Machine-learning estimates, not calculations

ML-r2SCAN+rVV10 predicts that P-3m1 Ba3MgNb2O9(01-11) on Cmce LaOS(201) has a W_sep of 1.5 J/m².
ML-r2SCAN+rVV10 gives ThN(100) deposited on Na3OCl(100) (remark: this method failed a lab check: work of separation) a W_sep of 1.65 J/m².
ML-r2SCAN+rVV10 gives Rh(111) deposited on Nb4AlC3(0001) a W_sep of 5.77 J/m².
ML-r2SCAN+rVV10 gives PtCoO2(01-12) deposited on VNi3(112) a W_sep of 3.27 J/m².
ML-r2SCAN+rVV10 gives Pnma ZrPtGe(001) on Fm-3m Co(111) a W_sep of 3.48 J/m².
ML-r2SCAN+rVV10 gives monoclinic MoO2(010) deposited on MgO2H2(0001) (remark: this method failed a lab check: work of separation) a W_sep of 0.81 J/m².
ML-r2SCAN+rVV10 gives Fddd TiSi2(001) on P4/mmm CuAu(110) a W_sep of 2.83 J/m².
ML-r2SCAN+rVV10 gives Pnnm PtGe2(101) on Fm-3m CaTe(100) (remark: this method failed a lab check: work of separation) a W_sep of 1.02 J/m².
ML-r2SCAN+rVV10 predicts that Pnma Ir3Si4(100) on Fm-3m LaS(100) has a W_sep of 1.76 J/m².
ML-r2SCAN+rVV10 predicts that MnGa(001) deposited on NiB(111) has a W_sep of 3.84 J/m².
ML-r2SCAN+rVV10 predicts that Fd-3m LaMg2(110) on Im-3m Na(100) has a W_sep of 0.86 J/m².
ML-r2SCAN+rVV10 predicts that Pd(110) deposited on YSF(0001) (remark: this method failed a lab check: work of separation) has a W_sep of 0.7 J/m².